Estimates, from a fitted model

Furthermore, K₆Ta₀.₈Nb₃.₂S₂₅ exhibits an ML-estimated bandgap of 1.9 eV.

Furthermore, Ho₃MoCl₃O₆ exhibits an ML-estimated bandgap of 3.1 eV.